Estimated by a model fitted to DFT

Pt (001)/S-terminated 211 MAX-structured Ti2SC (0001) stack by ML-estimated r2SCAN+rVV10 (remark: this method has passed no lab check, and failed one on pairs that react) → interfacial cleavage energy 2.31 J m-2
Ta (100) on TeO2 (100) by ML-estimated r2SCAN+rVV10 (remark: this method failed a lab check: work of separation) → work of separation (WoS) 4.63 J m-2
Pnma Sb2Se3(100) on Fm-3m K2O(111) by ML-estimated r2SCAN+rVV10 → work of separation (WoS) 0.27 J m-2
Ti2InN (0001) on WP2 (021) by ML-estimated r2SCAN+rVV10 → work of separation (WoS) 3.94 J m-2
NbTe4 (111) on Re (10-10) by ML-estimated r2SCAN+rVV10 → work of separation (WoS) 2.83 J m-2
Mo (110) on PbS (100) by ML-estimated r2SCAN+rVV10 (remark: this method failed a lab check: work of separation) → work of separation (WoS) 2.63 J m-2
NiSb (10-11) on VB (010) by ML-estimated r2SCAN+rVV10 → work of separation (WoS) 3.96 J m-2
I4/mmm Na4OI2(001) on P42/mnm ZnSb2O6(100) by ML-estimated r2SCAN+rVV10 → work of separation (WoS) 0.62 J m-2
NbGe2 (10-10) on Nb3Au (100) by ML-estimated r2SCAN+rVV10 → work of separation (WoS) 4.23 J m-2
body-centered cubic W (111) on RuO2 (100) by ML-estimated r2SCAN+rVV10 → work of separation (WoS) 4.4 J m-2
CoAl (110) on AuSn4 (001) by ML-estimated r2SCAN+rVV10 → work of separation (WoS) 2.04 J m-2
ZnGa2O4 (100) on CsBr (110) by ML-estimated r2SCAN+rVV10 → work of separation (WoS) 0.67 J m-2